Estimates from a network trained on simulations for materials that may not exist (not simulated directly)

| Formula | Space group | Case | Functional | Result |
|---|---|---|---|---|
| P2Sr | Pna21 | at 300 K | ML-r²SCAN+rVV10 | median speed (heat carriers) 2.38 km/s |
| CuGe2Ir | Pmc21 | - | ML-r²SCAN | interband ε2 (2 eV) 20.7 |
| Fm-3m Co2MnGa(100) on P63/mmc AlTi4N3(0001) | - | - | ML-r²SCAN+rVV10 | shortest distance across 2.33 Å |
| ordered NaSe0.75S0.25 | P2/c | - | ML-r²SCAN | transverse sound speed 2.08 km/s |